Estimates, from a fitted model

For each compound: ML-estimated formation enthalpy [eV/atom]; ML-estimated volume per atom [Å³]
Al2NbNi, -0.55 14.6
AsIrS, -0.70 16.1
MgCl2(H2S)6, -0.46 15.5
Li2Eu, -0.03 30
DyIn₉Te₉As₄, -0.49 31
Ru₃Be, -0.08 12.4
Mg₀.₇Be₀.₃O [#225], -3.11 8.7
Nd₅Ga₃, -0.56 28
SmGe₂Rh₂, -0.92 17.6
Te₉Cu₆P₄, -0.07 25
CoH, 0.01 6.5
Ni₂Mo₃S₈, -0.76 16.1
Pr₂Te₂S₇, -1.14 25
GdNb₂, -0.02 22
AgNdSe2O8 [P21/c], -1.48 14.3
Ag₃Ge, 0.03 16.9
Ga₄SiO₈ [#12], -2.46 10.5
NaNiCl₃, -1.44 22
IrMn₄, -0.20 13.4
Hf₂Ir, -0.78 19.4
Li₆ZrBeI₁₂ [#141], -1.21 32
Co₀.₃Mn₂.₇N₁.₀₈ [#182], -0.34 11.0
K2PbF6, -2.57 15.8
Ca2AgClO6, -1.50 13.7
Sr₂GdNbO₆, -3.37 14.3
PrFeSiO₅, -2.94 12.0
Mg6GaN5, -0.89 12.3
Cs₆Ba₃Zn₂H₁₆, -0.42 22
Cs2Sn0.96In0.04I5.95, -1.07 44
CaH₄SeO₆ [#15], -1.48 10.9
ZrMn₃, -0.20 14.7
TeP2, -0.05 25